{"formula": "PtNa2F4", "sg": "I4/mmm", "xc": "ML-PBE0", "estimated band gap [eV]": 4.53}
{"formula": "PdNi3Mg3O8", "sg": "R-3m", "xc": "ML-DFT-HSE06", "estimated band gap [eV]": 3.32}
{"formula": "NpTaO6", "sg": "C2/m", "xc": "ML-DFT-HSE06", "estimated band gap [eV]": 2.61}
{"formula": "AlMgLiP2", "sg": "P21/c", "xc": "ML-HSEsol", "estimated band gap [eV]": 2.18}
{"formula": "GeSeS", "sg": "Pna21", "xc": "ML-DFT-HSE06", "estimated band gap [eV]": 2.79}
{"formula": "CuLi2NaBr6", "sg": "P-1", "xc": "ML-DFT-HSE06", "estimated band gap [eV]": 1.15}
{"formula": "Zr2GeSeS", "sg": "R-3m", "xc": "ML-DFT-HSE06", "estimated band gap [eV]": 0.00}
{"formula": "C22H18Mo2BeO10", "sg": "P-1", "xc": "ML-DFT-HSE06", "estimated band gap [eV]": 3.33}
{"formula": "Zn4Cs2Se5O3", "sg": "Cmc21", "xc": "ML-DFT-HSE06", "estimated band gap [eV]": 2.38}
{"formula": "V2Ca2BaO8", "sg": "R-3", "xc": "ML-DD-RSH-CAM with spin-orbit coupling", "estimated band gap [eV]": 7.05}
{"formula": "TlK4I5", "sg": "P1", "xc": "ML-DFT-HSE06", "estimated band gap [eV]": 4.13}
{"formula": "ZnSnCs4P2", "sg": "R-3m", "xc": "ML-DFT-HSE06", "estimated band gap [eV]": 1.05}
{"formula": "SrO2", "sg": "I4/mmm", "xc": "an ML model of an optimally tuned hybrid with spin-orbit coupling", "estimated band gap [eV]": 6.43}
{"formula": "ZrZnSr2Ba2Sb2O12", "sg": "R-3", "xc": "ML-DFT-HSE06", "estimated band gap [eV]": 4.85}
{"formula": "TiCs2As4O13", "sg": "P-1", "xc": "ML-DFT-HSE06", "estimated band gap [eV]": 4.69}
{"formula": "Ag2Ga2OSe3", "sg": "C2", "xc": "ML-HSEsol", "estimated band gap [eV]": 1.32}
{"formula": "IrNi6Mn", "sg": "P21/m", "xc": "ML-DFT-HSE06", "estimated band gap [eV]": 0.00}
{"formula": "Bi2MnO4", "sg": "P21/c", "xc": "ML-DFT-HSE06", "estimated band gap [eV]": 2.55}
{"formula": "SrY3HfN5", "sg": "P3m1", "xc": "ML-GW (G0W0@r²SCAN)", "estimated band gap [eV]": 1.35}
{"formula": "CrBa3N4", "sg": "Pnma", "xc": "ML-DFT-HSE06", "estimated band gap [eV]": 2.40}
{"formula": "CeZnCl6", "sg": "Cc", "xc": "ML-DFT-HSE06", "estimated band gap [eV]": 2.76}
{"formula": "Ba2Mg3O2N2", "sg": "R-3m", "xc": "ML-GW (G0W0@r²SCAN)", "estimated band gap [eV]": 2.73}
{"formula": "IrTlCsCl6", "sg": "P312", "xc": "ML-DFT-HSE06", "estimated band gap [eV]": 0.89}
{"formula": "Nb2Na5N5", "sg": "C2/m", "xc": "ML-DFT-HSE06", "estimated band gap [eV]": 2.76}
{"formula": "CdAl6Na8Te14", "sg": "C2", "xc": "ML-DFT-HSE06", "estimated band gap [eV]": 2.88}
{"formula": "Al2Bi2SrO7", "sg": "R32", "xc": "ML-DFT-HSE06", "estimated band gap [eV]": 4.62}
{"formula": "Cs2KRbBr4", "sg": "P3m1", "xc": "ML-DFT-HSE06", "estimated band gap [eV]": 5.33}
{"formula": "U3Zr9LaN13", "sg": "R3", "xc": "ML-DFT-HSE06", "estimated band gap [eV]": 0.00}
{"formula": "Ba3CuBi4Se2", "sg": "I4/mmm", "xc": "ML-DFT-HSE06", "estimated band gap [eV]": 0.00}
{"formula": "Ge4TeS3", "sg": "P213", "xc": "ML-DFT-HSE06", "estimated band gap [eV]": 1.89}
{"formula": "Mn4Te3S", "sg": "R3", "xc": "ML-DFT-HSE06", "estimated band gap [eV]": 2.00}
{"formula": "TlLi4K3B3F19", "sg": "C2/m", "xc": "ML-DFT-HSE06", "estimated band gap [eV]": 5.87}